Compound & Symmetry & Method & Predicted band gap volume deformation potential [eV] \\
\hline
La$_3$O$_3$Se & Pnna & ML-r²SCAN & 0.1 \\
CrFO$_4$S & P$\bar{1}$ & ML-r²SCAN+U & -3.0 \\
AcF$_3$ (actinium trifluoride) & Pm$\bar{3}$m & ML-r²SCAN & -3.8 \\
Ac$_2$Se$_2$Te$_2$Zn & P1 & ML-r²SCAN+rVV10 & 3.0 \\
O$_7$Sb$_2$Te$_2$ & Fd$\bar{3}$m & ML-r²SCAN & -0.3 \\
LiMnPtS$_4$ & P$\bar{1}$ & ML-r²SCAN & 1.5 \\
Ga$_4$O$_{12}$Sb$_2$Sr & I4/m & ML-r²SCAN & -7.5 \\
CrHgS$_4$Y & Imma & ML-r²SCAN & 0.2 \\
As$_2$MgS$_4$ & C2/m & ML-r²SCAN+rVV10 & 1.5 \\
As$_8$BeCa$_2$Ge$_4$Zn & C2/c & ML-r²SCAN & 0.4 \\
CuLaS$_2$SeSr & Cmcm & ML-r²SCAN & -0.4 \\
Ba2B2O5 & P21/c & ML-r²SCAN & -4.8 \\